Note: every value here is a machine-learned estimate of the named method's result; none was calculated or measured. Some random noise has been added.

In the case of interstitial carbon trapped by a vacant site bordered by one Zn in substitutional positions in α-germanium, the trapping energy (energy released when the neutral cluster binds one more neutral interstitial) from estimated HSE06 hybrid DFT is about 4.8 eV.
For a system consisting of a F_Ge-F_Ge pair in α-Ge, the estimated HSE06 hybrid DFT binding energy of the complex (neutral defects, > 0 is attractive) is 1.9 eV.
Estimated HSE06 hybrid DFT | the vacancy-dopant cluster SbV in α-Ge with the oxygen interstitial attached | trapping energy (energy released when the neutral cluster binds one more neutral interstitial) | about 1.8 eV
Turning to a complex of one vacancy and one B and three Al on adjoining lattice sites in Ge (germanium) (remark: all defects neutral), the estimated HSE06 hybrid DFT total cluster binding energy amounts to 1.4 eV.
Method: estimated HSE06 hybrid DFT; property: binding energy (positive if they attract) (between neutral defects); structure: interstitial Hf next to interstitial Na in diamond cubic Si (Fd-3m); value: about 0.93 eV.
[estimated HSE06 hybrid DFT] The binding energy E$_{b}$ (neutral defects, positive means attraction) for Fe on Si's site next to Fe on Si's site in diamond cubic Si (Fd-3m) is about 1.2 eV.
Question: For the hydrogen-hydrogen pair (H_Ge–H_i) in zinc-blende SiGe (F-43m, no. 216, ordered alloy phase), what is the pair binding energy (> 0 is attractive) for neutral pair from neutral constituents in estimated HSE06 hybrid DFT? Answer: about 2.7 eV.
Entry for the Be_Si–Fe_Si complex in silicon (Si): estimated HSE06 hybrid DFT Eb for neutral pair from neutral constituents (positive if bound) = about 1.0 eV.
Q: What is the estimated HSE06 hybrid DFT stepwise interstitial binding energy for the defect in diamond-cubic Ge (Fd-3m) made by adding platinum at an interstitial site to the Sn2V complex (remark: all defects neutral)? A: about 3.2 eV.
Here the capture energy (drop in energy on adding one neutral interstitial to the neutral cluster) for a vacant site bordered by three Al in substitutional positions in germanium after capturing the Zr_i defect is given by estimated HSE06 hybrid DFT as 2.0 eV.
Our estimated HSE06 hybrid DFT estimate of the interstitial trapping energy for an extra iron atom between lattice sites held at a single Te2V defect in α-germanium (remark: all defects neutral) is 3.0 eV.
Property: incremental binding energy (separate cluster and interstitial minus the combined complex, all neutral); system: the complex formed when zinc at an interstitial site joins the B4V cluster in Ge; estimated HSE06 hybrid DFT value: 4.3 eV.
What does estimated HSE06 hybrid DFT give for the E_bind (neutral defects, positive means attraction) of W on Si's site next to interstitial Cu in zinc-blende SiGe (F-43m, an ordered alloy)? about 1.60 eV.
Within estimated HSE06 hybrid DFT, the total complex binding energy (summed formation energies of the neutral constituents minus that of the neutral cluster) for a monovacancy with one B and two Se substituted in its first shell in α-Ge comes to 4.48 eV.
The estimated HSE06 hybrid DFT prediction for the E<sub>bind</sub> (neutral defects, energy cost of separating the pair) of a pair made of an Y-on-Ge substitution and a Sr-on-Si substitution in zincblende SiGe (#216, alloy with ordered site occupancy) is about 2.7 eV.
Note that the estimated HSE06 hybrid DFT complex binding energy (positive if bound) for neutral defects for an Au substitutional on Ge adjacent to interstitial Zr in zinc-blende Si₀.₅Ge₀.₅ (ordered alloy structure) is about 2.0 eV.
